# Predictions of a model fitted to DFT for real and hypothetical materials

Task: estimate the ML-r2SCAN+rVV10 with HSE06 band edges result for Tl(0001) on LaAlO3(11−20) (rhombohedral perovskite structure).
Answer: Schottky barrier to the conduction band 1.27 eV

Q: What does ML-r2SCAN+rVV10 with HSE06 band edges give for TiN (001) on BiOCl (001) (matlockite type)?
A: The Schottky barrier to the conduction band is -0.43 eV.

Q: What does ML-r2SCAN+rVV10 with HSE06 band edges give for Sn (100) on KCl (110) (rock salt type)?
A: The Schottky barrier to the conduction band is 2.94 eV.

Q: What does ML-r2SCAN+rVV10 with HSE06 band edges give for Pt (111) on LiNbO3 (11−20) (lithium niobate type)?
A: The Schottky barrier to the conduction band is 1.52 eV.

Q: What does ML-r2SCAN+rVV10 with HSE06 band edges give for Ta (110) on BN (110) (zinc blende structure)?
A: The Schottky barrier to the conduction band is 3.26 eV.

Task: estimate the ML-r2SCAN+rVV10 with HSE06 band edges result for CoAl (110) on CaO (001) (rock salt type).
Answer: Schottky barrier to the conduction band 2.87 eV

Q: What does ML-r2SCAN+rVV10 with HSE06 band edges give for Cu(111) on TiO2(001) (anatase structure)?
A: The Schottky barrier to the conduction band is 0.18 eV.

Q: What does ML-r2SCAN+rVV10 with HSE06 band edges give for Rh (111) on La-terminated La2SiO5 (010) (X1 oxyorthosilicate type)?
A: The Schottky barrier to the conduction band is 2.87 eV.

Q: What does ML-r2SCAN+rVV10 with HSE06 band edges give for Zn (0001) on CaTiO3 (100) (orthorhombic perovskite type)?
A: The Schottky barrier to the conduction band is 0.19 eV.

Task: estimate the ML-r2SCAN+rVV10 with HSE06 band edges result for Zn (0001) on InTaO4 (−111) (wolframite type).
Answer: Schottky barrier to the conduction band 1.71 eV

Task: estimate the ML-r2SCAN+rVV10 with HSE06 band edges result for Cu3Au (111) on PbF2 (110) (fluorite type).
Answer: Schottky barrier to the conduction band 2.53 eV

Task: estimate the ML-r2SCAN+rVV10 with HSE06 band edges result for Tl (0001) on GaN (10−10) (wurtzite type).
Answer: Schottky barrier to the conduction band 1.26 eV

Task: estimate the ML-r2SCAN+rVV10 with HSE06 band edges result for Ta (110) on ThO2 (110) (fluorite type).
Answer: Schottky barrier to the conduction band 1.87 eV

Q: What does ML-r2SCAN+rVV10 with HSE06 band edges give for Hf (0001) on In2O3 (01−12) (corundum structure)?
A: The Schottky barrier to the conduction band is -0.60 eV.

Task: estimate the ML-r2SCAN+rVV10 with HSE06 band edges result for Cd(0001) on LiF(001) (rock salt structure).
Answer: Schottky barrier to the conduction band 5.93 eV

Q: What does ML-r2SCAN+rVV10 with HSE06 band edges give for Ti (0001) on KTaO3 (110) (cubic perovskite type)?
A: The Schottky barrier to the conduction band is -0.36 eV.

Task: estimate the ML-r2SCAN+rVV10 with HSE06 band edges result for Cd(0001) on HfO2(210) (polar orthorhombic hafnia structure).
Answer: Schottky barrier to the conduction band 2.34 eV

Q: What does ML-r2SCAN+rVV10 with HSE06 band edges give for Cr (110) on MgO (110) (rock salt type)?
A: The Schottky barrier to the conduction band is 2.53 eV.

Q: What does ML-r2SCAN+rVV10 with HSE06 band edges give for Al (111) on TeO2 (101) (paratellurite type)?
A: The Schottky barrier to the conduction band is 1.50 eV.

Q: What does ML-r2SCAN+rVV10 with HSE06 band edges give for Zn (0001) on YPO4 (100) (zircon type)?
A: The Schottky barrier to the conduction band is 3.29 eV.

Q: What does ML-r2SCAN+rVV10 with HSE06 band edges give for Fe (110) on In2O3 (11−20) (corundum structure)?
A: The Schottky barrier to the conduction band is -0.68 eV.

Q: What does ML-r2SCAN+rVV10 with HSE06 band edges give for Ni(111) on CaWO4(001) (scheelite structure)?
A: The Schottky barrier to the conduction band is 1.36 eV.

Task: estimate the ML-r2SCAN+rVV10 with HSE06 band edges result for Mo(110) on BaO-ended BaTiO3(001) (cubic perovskite structure).
Answer: Schottky barrier to the conduction band 0.58 eV

Task: estimate the ML-r2SCAN+rVV10 with HSE06 band edges result for CuZn (110) on Zr-terminated CaZrO3 (010) (orthorhombic perovskite type).
Answer: Schottky barrier to the conduction band 2.27 eV

Q: What does ML-r2SCAN+rVV10 with HSE06 band edges give for Rh (111) on SrF2 (110) (fluorite type)?
A: The Schottky barrier to the conduction band is 4.37 eV.

Task: estimate the ML-r2SCAN+rVV10 with HSE06 band edges result for Pt (111) on TiO2 (110) (rutile structure).
Answer: Schottky barrier to the conduction band 0.74 eV

Q: What does ML-r2SCAN+rVV10 with HSE06 band edges give for Pt (001) on NaTaO3 (001) (orthorhombic perovskite type)?
A: The Schottky barrier to the conduction band is 0.96 eV.

Task: estimate the ML-r2SCAN+rVV10 with HSE06 band edges result for Y (0001) on NaF (001) (rock salt type).
Answer: Schottky barrier to the conduction band 1.59 eV

Task: estimate the ML-r2SCAN+rVV10 with HSE06 band edges result for CoAl(110) on YF3(001) (β-YF3 structure).
Answer: Schottky barrier to the conduction band 3.98 eV

Task: estimate the ML-r2SCAN+rVV10 with HSE06 band edges result for Pt (001) on C (110) (diamond structure).
Answer: Schottky barrier to the conduction band 3.99 eV

Q: What does ML-r2SCAN+rVV10 with HSE06 band edges give for Ba (110) on Zr-terminated SrZrO3 (101) (orthorhombic perovskite type)?
A: The Schottky barrier to the conduction band is 0.32 eV.

Q: What does ML-r2SCAN+rVV10 with HSE06 band edges give for Rh (111) on MgO (001) (rock salt type)?
A: The Schottky barrier to the conduction band is 3.89 eV.